According to ML-DFT-r2SCAN, La6Ir3Ga (P21/m) has a speed of sound (longitudinal) of 2.93 km/s.